# ML estimates for real and hypothetical materials (not calculations)

Compound; Space group; Case; Theory; Remark; Result
MnZn4O5; No. 8; (510) slab, from the bulk band edges; ML-r2SCAN meta-GGA; -; electron affinity 4.59 eV
SnGa2Sr8; No. 12; -; ML-r2SCAN meta-GGA; -; energy of cohesion 2.48 eV/atom
Cr2La2Ge; No. 15; -; ML-r2SCAN meta-GGA; -; imaginary dielectric function ε_2 (interband only) at 1 eV 31.8
MgK2Ge2O6; No. 64; -; ML-r2SCAN meta-GGA; -; polaron binding energy E_pol (electron) 139 meV
In2GeF6; P-3m1; -; ML-r2SCAN+SOC; -; valence-band spin-splitting constant 0.0000 eV Å
ScZrMn4; F-43m; -; ML-r2SCAN meta-GGA; -; R at λ = 550 nm 53.6 %
Mg2(Se2S5)(SeS3); P-1; at 300 K; ML-r2SCAN meta-GGA; -; median mean free path of heat-carrying phonons 14.2 nm
Sc2Rh5As; Pbam; -; ML-r2SCAN meta-GGA; -; total solar absorptance of an opaque surface 44.2 %
IrCa3Ge3; No. 63; -; ML-r2SCAN meta-GGA; -; real part of the dielectric constant at a wavelength of 633 nm 5.2
Pd8Bi9HfCa6; No. 115; -; ML-r2SCAN+rVV10; -; width of the hyperbolic frequency range 0.000 eV
BaSO4(001) (baryte structure) covered by Fe(110); -; -; ML-r2SCAN+rVV10; this method failed a lab check; metal–substrate work of adhesion W_a (not exceeding 2σ_metal) 0.62 J/m2
Al2Te2S; R32; -; ML-r2SCAN+rVV10; -; c_V(298 K) 0.331 J/g·K
PtNbSrSi2; No. 119; -; ML-r2SCAN meta-GGA; -; bandgap calculated with spin–orbit coupling (SOC) 0.00 eV
Zn2Ti3O8; C2/m; -; ML-r2SCAN meta-GGA; -; hole polaron coupling constant (Froehlich alpha) 3.7
AgMnMg3Cs3Se8; No. 143; -; ML-r2SCAN meta-GGA; -; maximum atomic magnetic moment μ_max 3.66 Bohr magnetons
Ni3LuRhO6; R-3c; -; ML-r2SCAN meta-GGA; -; Debye temperature from the mean phonon frequency 647 K
AuGa2Zn13Y3Sr; No. 119; -; ML-r2SCAN meta-GGA; -; C13 55 GPa
Pt4ZrCa3; No. 123; -; ML-r2SCAN meta-GGA; -; ħω of the lowest plasmon 11.5 eV
WRuRhIr; Pmmm; -; ML-r2SCAN meta-GGA; -; Young's modulus E 546 GPa
Ga10RhCa2; No. 139; -; ML-r2SCAN meta-GGA; -; Debye temperature 261 K
Zn2Cd2Cu7Si4AgSe16; No. 2; -; ML-r2SCAN meta-GGA; -; volume per atom 22.2 Å³/atom
SrTeSe2; Pm; Cl on Se's site, in the growth that favours it most; ML-r2SCAN+rVV10 with HSE06 band edges; further charges may be stable; formation energy at the VBM for charge state 0 1.17 eV
Ga4Sb3As; No. 215; -; ML-HSE06 hybrid DFT; -; predicted smallest same-k valence-to-conduction gap with SOC 0.16 eV
MnSi3Sn4Pt7Au3; No. 156; -; ML-r2SCAN meta-GGA; -; C11 205 GPa
OsLiO2; No. 146; -; ML-r2SCAN+U; -; E(lowest non-FM order) − E(FM) -4 meV per magnetic atom
AlMg2Au4Sr; No. 148; -; ML-r2SCAN meta-GGA; -; total solar absorptance of an opaque surface 30.9 %
Rh2Sr3H12; No. 59; -; ML-r2SCAN shifted to the HSE06 gap; -; Abbe number (ν_d) 17.7
Bi2CdIr2Th; No. 115; -; ML-r2SCAN+rVV10; -; Young's modulus E 87 GPa
Ca2BTaO6; No. 12; -; ML-r2SCAN shifted to the HSE06 gap; -; direct absorption onset at α = 10 μm⁻¹ 5.88 eV
Sn3CoS4; No. 10; -; ML-r2SCAN+rVV10; -; maximum atomic magnetic moment μ_max 2.00 Bohr magnetons
Al3Au2Sr3; No. 189; -; ML-r2SCAN meta-GGA; -; imaginary dielectric function ε_2 (interband only) at 3 eV 7.30
GeWS2; No. 194; -; ML-r2SCAN+rVV10; -; energy of cohesion 5.07 eV/atom